Estimated by a model fitted to DFT

| Compound | Method | Remark | Result |
|---|---|---|---|
| Fm-3m Ag(100) on Fd-3m Si(100) | ML-r2SCAN+rVV10 | this method failed a lab check: work of separation | work of separation (WoS) 1.96 J/m² |
| trigonal PtSe2(0001) with a cubic TmTl(110) overlayer | ML-r2SCAN+rVV10 | - | work of separation (WoS) 1.52 J/m² |
| cubic NdHg(111) with a hexagonal Tm(10-10) overlayer | ML-r2SCAN+rVV10 | - | work of separation (WoS) 2.19 J/m² |
| cubic CdSe(110) with an orthorhombic Zn2SnO4(100) [spinel (110)] overlayer | ML-r2SCAN+rVV10 | - | work of separation (WoS) 1 J/m² |
| tetragonal Nb4N5(001) with a tetragonal VNi3(001) overlayer | ML-r2SCAN+rVV10 | - | work of separation (WoS) 3.18 J/m² |
| cubic SnTe(110) with a tetragonal WSi2(001) overlayer | ML-r2SCAN+rVV10 | this method failed a lab check: work of separation | work of separation (WoS) 1.29 J/m² |
| Fe(110)/NiSi(111) stack | ML-r2SCAN+rVV10 | this method has passed no lab check, and failed one on pairs that react | interfacial cleavage energy 4.07 J/m² |
| orthorhombic Ag2SO4(001) with a cubic Pt(110) overlayer | ML-r2SCAN+rVV10 | this method failed a lab check: work of separation | work of separation (WoS) 1.57 J/m² |